At the ML-r2SCAN level, Al9 Y3 Zn2 (space group #187) shows a mean interband ε2 from 800 to 2500 nm of 49.
At the ML-r2SCAN level, UIr4Au (space group F-43m) shows a mean interband ε2 from 800 to 2500 nm of 69.
According to ML-r2SCAN, Fe2 Mg1 Nb1 (space group #225) has a mean interband ε2 from 800 to 2500 nm of 40.
At the ML-r²SCAN+rVV10 level, LaTb3Po3Bi2Rh (space group P21/m) shows a mean interband ε2 from 800 to 2500 nm of 12.
According to ML-r2SCAN, In8 Pd3 Sn4 (space group #115) has a mean interband ε2 from 800 to 2500 nm of 74.
At the ML-r2SCAN level, Hf3 In1 Mn1 Pt2 (space group #166) shows a mean interband ε2 from 800 to 2500 nm of 34.
At the ML-r2SCAN level, Au8 Ge1 Zn2 (space group #147) shows a mean interband ε2 from 800 to 2500 nm of 57.
At the ML-r2SCAN level, TiIn3Pt4 (space group C2/m) shows a mean interband ε2 from 800 to 2500 nm of 44.
At the ML-r2SCAN level, B4 Mo1 Re1 (space group #194) shows a mean interband ε2 from 800 to 2500 nm of 19.
At the ML-r2SCAN level, Cu4 Ge1 Zn2 (space group #8) shows a mean interband ε2 from 800 to 2500 nm of 54.
According to ML-r2SCAN, Sb4 Sc3 Ti1 (space group #65) has a mean interband ε2 from 800 to 2500 nm of 16.
According to ML-r2SCAN, In8Ga2Bi (space group C2/m) has a mean interband ε2 from 800 to 2500 nm of 88.
At the ML-r2SCAN level, Ho1 Pt2 Si1 (space group #62) shows a mean interband ε2 from 800 to 2500 nm of 23.
According to ML-r2SCAN, Ca2Nb5O9 (space group P4/mmm) has a mean interband ε2 from 800 to 2500 nm of 8.
At the ML-r2SCAN level, As1 Ca1 Ru2 Si1 (space group #107) shows a mean interband ε2 from 800 to 2500 nm of 16.
At the ML-r2SCAN level, Al1 Co3 Ni1 Si3 (space group #1) shows a mean interband ε2 from 800 to 2500 nm of 27.
At the ML-r2SCAN level, Bi1 La1 Sn12 Ta4 Ti3 (space group #194) shows a mean interband ε2 from 800 to 2500 nm of 38.
At the ML-r2SCAN level, Ag13 Ca6 Li9 Pd3 (space group #64) shows a mean interband ε2 from 800 to 2500 nm of 39.
At the ML-r2SCAN level, B4 Rh1 Sc1 (space group #65) shows a mean interband ε2 from 800 to 2500 nm of 19.
According to ML-r2SCAN, Mg3 Si1 Y1 (space group #99) has a mean interband ε2 from 800 to 2500 nm of 34.
According to ML-r2SCAN, Mo1 Ni2 Zn1 (space group #123) has a mean interband ε2 from 800 to 2500 nm of 45.
At the ML-r2SCAN level, PdSi2In (space group Pmmm) shows a mean interband ε2 from 800 to 2500 nm of 30.
According to ML-r2SCAN, Al1 Co2 Pt1 (space group #216) has a mean interband ε2 from 800 to 2500 nm of 17.
According to ML-r²SCAN+rVV10, Ag2 Al1 Se4 Zn1 (space group #82) has a mean interband ε2 from 800 to 2500 nm of 6.